# Estimates from a network trained on simulations for real and hypothetical materials

Task: estimate the ML-r2SCAN+rVV10 with HSE06 band edges result for C on F's site in C18H17F3N2 [P-1] (remark: further charges may be stable).
Answer: E(+1/0) - E_VBM 0.7 eV

Q: What does ML-r²SCAN give for cubic ScMgAl (100) [F-43m, no. 216]?
A: The E_surf is 1.2 J m⁻².

Task: estimate the ML-r²SCAN result for triclinic Ba2Cd2P2O [P1, no. 1].
Answer: low-frequency dielectric constant 21

Q: What does ML-r2SCAN+rVV10 give for monoclinic Ba2SbTe5 [Cm, no. 8]?
A: The heat of formation is -1.1 eV per atom.